We used a machine-learned model to estimate what the named method would give for every value below; these are not calculations or measurements. Some random noise has been added.

At the estimated HSE06 level, the pairing energy (isolated defects minus complex) for neutral defects for the Au–Nb complex (Au_i–Nb_i) in zircon (ZrSiO4) is 2.9 eV.
Going by estimated HSE06, the complex binding energy for neutral defects (isolated defects minus complex) for the Re_Ge–Hf_i center in α-germanium should be 2.2 eV.
The short answer is that the estimated r²SCAN dopant segregation energy for Bi substituting for Ge at the junction of TiSi and Ge(111) (remark: an idealized interface) is -1.1 eV.
Our estimated r²SCAN estimate of the best-site segregation energy for substitutional Al at the buried interface of Nb3Ge-covered Ge(111) (remark: an idealized interface) is -0.6 eV.
The value we adopt for the estimated HSE06 binding energy (positive if they attract) (between neutral defects) of Cd on Ge's site next to Ru on Ge's site in zinc-blende SiGe (F-43m, an ordered alloy) is 0.4 eV.
The estimated r²SCAN interfacial segregation energy (energy at the preferred interface site, taking the semiconductor interior as zero) for interstitial N where Pd2Ga meets Si(110) (remark: an idealized interface) is -1.3 eV.
As for an interstitial Ti atom at the plane of contact between La2Ni3 and Si(110) (remark: an idealized interface), the segregation energy (energy change on moving the dopant from inside the semiconductor to its most stable interface site) with estimated r²SCAN comes out at about -1.7 eV.
For the Ru/Si(111) heterointerface hosting a single Pd interstitial (remark: an idealized interface), estimated r²SCAN gives the segregation energy (final minus initial energy as the dopant leaves the semiconductor interior for the best interface site) as about -1.4 eV.
For the Cu(111)/MoO2(100) boundary decorated with an amount of B equivalent to 0.13 ML (remark: this method has passed no lab check, and failed one on pairs that react), estimated r2SCAN+rVV10 gives the work of separation (relaxed separated slabs minus the joined interface, per unit area, with the impurity on its preferred side) as about 1.48 J/m2.
Note that the estimated r²SCAN bulk-to-interface segregation energy for an interstitial Ag atom in the interfacial region of TaPt2/Si(001) (remark: an idealized interface) is -2.1 eV.
Entry for the Na-vacancy pair (Na_Sr–V_Sr) in antiferrodistortive SrTiO3: estimated HSE06 E_bind (neutral pair from neutral constituents, positive means attraction) = -0.37 eV.
The relaxed interfacial work of separation that estimated r²SCAN assigns to an interface holding 11.3 atoms of Si per square nanometre between TiN(001) and WC-terminated W2C(110) (remark: not checked against measurements) is 0.5 J/m2.
For the O_i defect where Re meets SiGe(001) (remark: an idealized interface), estimated r²SCAN gives the best-site segregation energy as -0.9 eV.
The estimated HSE06 prediction for the complex binding energy (neutral defects, positive = bound) of Br on O's site next to Si on O's site in rhombohedral LaAlO3 (R-3c) is 3.2 eV.
Using estimated HSE06, we find that the E_b for neutral defects (isolated defects minus complex) for a vacancy of Zn next to Ag on Zn's site in zinc-blende ZnSe (F-43m) is 0.26 eV.
